Compound; Method; Remark; Static k value
amorphous Ga28Sb24Se33S15 (at.%); ML-r2SCAN; a learned potential made the glass; 19.0
amorphous Si0.95Zr0.05O0.55N0.97; ML-r2SCAN; a learned potential made the glass; 7.6
amorphous Sb13In6Te81; ML-r2SCAN; a learned potential made the glass; 40.8
amorphous In15Te42Se43 (at.%); ML-r2SCAN; a learned potential made the glass; 27.1